## LaBi3Al4 in Pmma
ML-r²SCAN results
cohesive energy: 3.3 eV/atom

## trigonal Ca6N3H2I in P-3m1
ML-r2SCAN shifted to the HSE06 gap results
refractive index at 589 nm (along c): 2.4

## tetragonal GaCuAl4 in P4/mmm
ML-r²SCAN results
reflectance (450 nm): 73 %

## rhombohedral CdNiS2 in R-3m
ML-r2SCAN+U results
Young's modulus: 104 GPa

## Ge4As15Pd2O36 in C2/m
ML-r²SCAN results
volume: 14 Å³ per atom

## Y3GaO6 in Cmc21
ML-DD-r2SCANH with spin-orbit coupling results
excess of the least direct gap over the band gap by DD-r2SCANH: 0.13 eV

## tetragonal BaMoCoP2 in I-4m2
ML-r²SCAN results
interband ε2 (3 eV): 10

## hexagonal Zr3GeC2 in P63/mmc, neutral Ge vacancy defect
ML-r²SCAN results
change of the net moment by a vacancy: 0.00 μB